Estimates, from a fitted model

ML-estimated band gap [eV]
Co0.25Pd0.75Cl2 = 2.04
RbGeSb = 0.66
La0.95Pr0.05MoN3 = 1.17
CuInPbO2.45Se0.55 = 1.41
Ti0.97Ru0.03O2 = 3.09
Sr2Zn2Sb2O = 0.99
Ba2SmIn0.8Sc0.2Se5 (Cmc21) = 2.21
K3Ta2PSe11 = 1.67
Zn0.98In0.02S = 3.59
Cs2Hf0.992Re0.008Br6 = 3.71
La0.0376Mn0.9024Ge0.85Bi1.99Te5 = 0.25
TlN0.25P0.75O3 = 3.62
Mn4As2Cl3 = 2.19
Pb0.27Cd0.73I2 = 2.87
Y4AlBiS9 = 1.97
Sr2Cu0.05Zn0.95TeO6 = 3.83
Bi0.46Sb1.54Se2.8S0.2 = 1.00
Sr0.75Ca4.25Sb3 = 1.29
Bi2SeN2O11 = 3.73
CdNaP = 1.07
Ag2GeAs2Se6 = 1.60
cubic Zn2Os2O7 (Fd-3m) = 0.17
Na2SiTe3 = 1.68
BaO0.4S0.6 = 3.42
CaMgIn2Bi2S8 = 1.61
Pb2SnSe4 = 0.51
Na2Al2GeSe6 = 2.75
Cr0.15Bi0.85PS4 = 1.46
K2TiAg2S4 = 2.29
K0.08Rb0.92Ga5S6 = 2.85
Br0.85HSrZr0.15 = 2.63
K2NaInO3 = 3.20